Estimated by a model fitted to DFT

According to ML-predicted HSE06, Fe on the Zr sublattice paired with the Ga_Zr substitutional defect at nearest-neighbour distance in Hf0.5Zr0.5O2 in hafnia's polar orthorhombic form, with Hf and Zr in alternate (001) planes has a binding energy (Fermi level at the host's own trapped hole's level) of 0.23 eV.
At the estimated HSE06 level, a complex of an interstitial Fe atom and the Ta-on-Hf substitution at nearest-neighbour separation in monoclinic HfO2 shows a binding energy (positive if they attract) (between neutral defects) of 0.34 eV.
At the ML-predicted HSE06 level, a vacancy of C next to interstitial Cr in 4H-SiC shows a complex binding energy, v_C(-1) + Cr_i(0) → v_C–Cr_i(-1) of 4.05 eV.
According to ML-HSE06, Pd on Si's site next to interstitial C in diamond cubic Si (Fd-3m) has a complex binding energy for total charge -1 of 1.71 eV.